Estimated by a model fitted to DFT

When YGe3(001) grown on magnesium antimonide (0001) is calculated with surrogate r2SCAN+rVV10 (remark: this method failed a lab check: work of separation), the work of separation (WoS) is 1.11 J/m². We ran surrogate r2SCAN+rVV10 on TbMg(111) grown on TcP3(100) (remark: this method failed a lab check: work of separation) and found that its work of separation (WoS) is 2.92 J/m². We ran surrogate r2SCAN+rVV10 on the calcium(001)/calcium stannate (001) interface (remark: this method failed a lab check: a work of adhesion's change between two substrates) and found that its interfacial cleavage energy is 3.13 J/m². We ran surrogate r2SCAN+rVV10 on P63/mmc Li3As(0001) on P63/mmc BaAgP(11-20) and found that its work of separation (WoS) is 0.87 J/m².